Calculated results with some random noise added

With approximate HSE06, we obtain for As-site Te with an adjacent As vacancy in charge state -2 in BAs [F-43m] (zinc-blende) (remark: In r2SCAN the search met a form with two or more host atoms on other elements' sites, 8.0 eV under the path's top; The r2SCAN search in 64 sites also met a path whose top is at only about 7.8 eV; The program warned of excitonic_instability at the lowest form or on the highest hop, so an electronic state may not be the lowest) a hopping barrier for long-range diffusion (in all three dimensions) of 8.81 eV.